Estimated by a model fitted to DFT

F-43m ErAuSn(110) on I-42d ZnSnAs2(110) by ML-estimated r2SCAN+rVV10 → work of separation 1.65 J/m²
ScNi₂(110) [Fd-3m] grown on tantalum phosphide (001) [I4₁md] by ML-estimated r2SCAN+rVV10 → work of separation 5.06 J/m²
niobium phosphide (001) [I4₁md] grown on scandium aluminate (100) [Pnma] by ML-estimated r2SCAN+rVV10 (remark: this method failed a lab check: work of separation) → work of separation 1.92 J/m²
lithium(110) bonded to lanthanum gallate (120) by ML-estimated r2SCAN+rVV10 (remark: this method failed a lab check: a work of adhesion's change between two substrates) → work of separation 1.69 J/m²
SrHg(110) [Pm-3m] grown on titanium monoselenide (10-10) [P6₃/mmc] by ML-estimated r2SCAN+rVV10 → work of separation 1.02 J/m²
C2/m TaSb2(10-1) on I4/mmm Hf3Te2(001) by ML-estimated r2SCAN+rVV10 → work of separation 0.4 J/m²
platinum(111) bonded to Ca-ended calcium stannate (010) by ML-estimated r2SCAN+rVV10 (remark: this method failed a lab check: a work of adhesion's change between two substrates) → work of separation 1.24 J/m²
HZO(001) [P-1] [baddeleyite (001)] grown on hafnium oxide (001) [P4₂/nmc] by ML-estimated r2SCAN+rVV10 → work of separation 3.51 J/m²
HgIn(01-12) [R-3m] grown on Hf₃Si₂(100) [P4/mbm] by ML-estimated r2SCAN+rVV10 → work of separation 2.26 J/m²
lead zirconate (001) [Pbam] grown on indium arsenide (100) [F-43m] by ML-estimated r2SCAN+rVV10 → work of separation 1.11 J/m²
magnesium(0001) bonded to corundum-structured alumina(01−12) by ML-estimated r2SCAN+rVV10 (remark: this method failed a lab check: a work of adhesion's change between two substrates) → work of separation 0.91 J/m²
AgMg(110) bonded to lithium carbonate (001) by ML-estimated r2SCAN+rVV10 (remark: this method failed a lab check: a work of adhesion's change between two substrates) → work of separation 0.43 J/m²
P212121 BaGeO3(001) on R-3m LiRhO2(10-14) by ML-estimated r2SCAN+rVV10 → work of separation 1.21 J/m²
Pd₇Se₄(010) [P2₁2₁2] grown on lanthanum lutetium oxide (001) [Pnma] by ML-estimated r2SCAN+rVV10 (remark: this method failed a lab check: work of separation) → work of separation 1.25 J/m²
copper(I) iodide (10-10) [P6₃mc] grown on tungsten disulfide (0001) [P6₃/mmc] by ML-estimated r2SCAN+rVV10 → work of separation 0.21 J/m²
molybdenum dioxide (001) [P4₂/mnm] grown on Ba₂HfS₄(001) [I4/mmm] by ML-estimated r2SCAN+rVV10 (remark: this method failed a lab check: work of separation) → work of separation 1.33 J/m²
lanthanum zirconate (110) [Fd-3m] grown on indium arsenide (110) [F-43m] by ML-estimated r2SCAN+rVV10 → work of separation 0.51 J/m²
nickel diantimonide (010) [Pnnm] grown on yttrium dihydride (111) [Fm-3m] by ML-estimated r2SCAN+rVV10 → work of separation 1.38 J/m²
Sr₃GeO(100) [Pnma] grown on Ba₃W₂O₉(01-12) [R-3c] by ML-estimated r2SCAN+rVV10 → work of separation 0.84 J/m²
Fm-3m Li3Sb(111) on P6/mmm Li3N(10-10) by ML-estimated r2SCAN+rVV10 → work of separation 0.81 J/m²
lutetium(0001) [P6₃/mmc] grown on LaPt₂(111) [Fd-3m] by ML-estimated r2SCAN+rVV10 → work of separation 3.09 J/m²
YPd₃(110) [Pm-3m] grown on SrTl(110) [Pm-3m] by ML-estimated r2SCAN+rVV10 → work of separation 2.83 J/m²
P63/mmc Cr2AlC(0001) on P63/mmc Re(10-11) by ML-estimated r2SCAN+rVV10 → work of separation 6.36 J/m²
germanium monosulfide (100) [Pnma] grown on lanthanum nitride (100) [Fm-3m] by ML-estimated r2SCAN+rVV10 → work of separation 0.94 J/m²
Pnma Ba3GeO(010) on I4/mmm Sr4As2O(001) by ML-estimated r2SCAN+rVV10 → work of separation 0.71 J/m²
copper(111) bonded to calcium fluoride (111) by ML-estimated r2SCAN+rVV10 (remark: this method failed a lab check: a work of adhesion's change between two substrates) → work of separation 0.45 J/m²
tantalum nitride (11-20) [P-6m2] grown on cesium zirconium chloride (110) [Fm-3m] by ML-estimated r2SCAN+rVV10 (remark: this method failed a lab check: work of separation) → work of separation 0.66 J/m²
strontium metaantimonate (11-20) [P-31m] grown on La₄Ti₃O₁₂(0001) [R-3] by ML-estimated r2SCAN+rVV10 → work of separation 1.38 J/m²
Ta₄N₅(100) [I4/m] grown on lead(100) [Fm-3m] by ML-estimated r2SCAN+rVV10 → work of separation 1.36 J/m²
sodium azide (11-20) [R-3m] grown on copper gallium sulfide (101) [I-42d] by ML-estimated r2SCAN+rVV10 → work of separation 0.91 J/m²
Co(0001) on LaInO3(100) (orthorhombic perovskite structure) by ML-estimated r2SCAN+rVV10 (remark: this method failed a lab check: a work of adhesion's change between two substrates) → work of separation 1.85 J/m²
vanadium aluminum carbide (0001) [P6₃/mmc] grown on cesium chloride (110) [Pm-3m] by ML-estimated r2SCAN+rVV10 (remark: this method failed a lab check: work of separation) → work of separation 0.58 J/m²